Machine-learning estimates, not calculations

With surrogate r2SCAN+rVV10, we obtain for YF3(111) (β-YF3 structure) covered by V(110) (remark: this method failed a lab check: a work of adhesion's change between two substrates) an interfacial cleavage energy of 1.14 J/m2.
With surrogate r2SCAN+rVV10, we obtain for P63/mmc AuSn(10-10) on I4/mmm Sr2TiO4(110) (remark: this method failed a lab check: work of separation) a work of separation (WoS) of 0.6 J/m2.
With surrogate r2SCAN+rVV10, we obtain for R-3m B6As(01-12) on Pnnm FeAs2(001) a work of separation (WoS) of 3.31 J/m2.
Calculations on P42/n Hf3Ge(110) on Fm-3m LaMg3(110) with surrogate r2SCAN+rVV10 yield a work of separation (WoS) of 2.62 J/m2.
Calculations on Fm-3m NaCl(110) on Fd-3m ZnCr2O4(100) with surrogate r2SCAN+rVV10 yield a work of separation (WoS) of 0.89 J/m2.
With surrogate r2SCAN+rVV10, we obtain for C2/c Cu6Sn5(001) on Im-3m K(100) a work of separation (WoS) of 1.18 J/m2.
Calculations on P42/mnm FeGa3(001) on I4/mcm RbN3(001) with surrogate r2SCAN+rVV10 yield a work of separation (WoS) of 0.54 J/m2.
With surrogate r2SCAN+rVV10, we obtain for Pm-3m TmAu(111) on P63/mmc Ti2AlN(0001) a work of separation (WoS) of 3.22 J/m2.
With surrogate r2SCAN+rVV10, we obtain for Cmcm HfSi2(001) on Cmc21 K2S3(010) (remark: this method failed a lab check: work of separation) a work of separation (WoS) of 1.57 J/m2.
With surrogate r2SCAN+rVV10, we obtain for SnS2(0001) [P-3m1] on Mg3Nb6O11(10-10) [P-3m1] a work of separation (WoS) of 1.15 J/m2.
With surrogate r2SCAN+rVV10, we obtain for ZnWO4(010) (wolframite structure) covered by AgMg(110) (remark: this method failed a lab check: a work of adhesion's change between two substrates) an interfacial cleavage energy of 1.02 J/m2.
With surrogate r2SCAN+rVV10, we obtain for PbClF(001) [P4/nmm] on RuAl2(001) [Fddd] a work of separation (WoS) of 0.52 J/m2.
Calculations on WC(10-10) [P-6m2] on ScB2(11-20) [P6/mmm] with surrogate r2SCAN+rVV10 yield a work of separation (WoS) of 4.25 J/m2.
Calculations on LuIr2(111) [Fd-3m] on NaI(100) [Fm-3m] with surrogate r2SCAN+rVV10 (remark: this method failed a lab check: work of separation) yield a work of separation (WoS) of 0.87 J/m2.
Calculations on V3B2(201) [P4/mbm] on Zr3Te(110) [I-4] with surrogate r2SCAN+rVV10 yield a work of separation (WoS) of 4.27 J/m2.
Calculations on W2C(101) [Pbcn] on Co2FeAl(111) [Fm-3m] with surrogate r2SCAN+rVV10 yield a work of separation (WoS) of 4.95 J/m2.
Calculations on TaB2(10-11) [P6/mmm] on BaZnO2(10-10) [P3_121] with surrogate r2SCAN+rVV10 (remark: this method failed a lab check: work of separation) yield a work of separation (WoS) of 1.72 J/m2.
With surrogate r2SCAN+rVV10, we obtain for CuMnAs(001) [P4/nmm] on HfC(100) [Fm-3m] a work of separation (WoS) of 2.52 J/m2.
Calculations on Fm-3m ThSe(100) on Pnma AlO2H(100) with surrogate r2SCAN+rVV10 (remark: this method failed a lab check: work of separation) yield a work of separation (WoS) of 0.83 J/m2.
Calculations on P-6m2 NbN(10-10) on R-3m Ti8C5(01-12) with surrogate r2SCAN+rVV10 yield a work of separation (WoS) of 2.48 J/m2.
With surrogate r2SCAN+rVV10, we obtain for Ti2InN(0001) [P6_3/mmc] on ZrTe2(0001) [P-3m1] a work of separation (WoS) of 1.96 J/m2.
Calculations on Os(10-11) [P6_3/mmc] on CsICl2(10-11) [R-3m] with surrogate r2SCAN+rVV10 (remark: this method failed a lab check: work of separation) yield a work of separation (WoS) of 1.8 J/m2.
With surrogate r2SCAN+rVV10, we obtain for HfO2(110) [Pca2_1] on HfS3(001) [P2_1/m] a work of separation (WoS) of 0.67 J/m2.
Calculations on Pb(100) [Fm-3m] on Nb4N5(100) [I4/m] with surrogate r2SCAN+rVV10 yield a work of separation (WoS) of 1.2 J/m2.